formula & symmetry & method & IP [eV] \\
\hline
GaLiGeSiN$_{4}$(010) & Pc, no. 7 & ML-DFT (r2SCAN) & 5.48 \\
WCs$_{2}$O$_{2}$Cl$_{4}$(001) & Imm2, no. 44 & ML-r2SCAN+U & 6.58 \\